ML estimates (not calculations):

## monoclinic HoTa3O9 in P2_1/m, monoclinic
ML-DFT-r2SCAN results
gravimetric heat capacity at constant volume (298 K): 0.288 J/(g K)

## monoclinic FeCoSi3H in P2_1/m, monoclinic
ML-DFT-r2SCAN results
gravimetric heat capacity at constant volume (298 K): 0.551 J/(g K)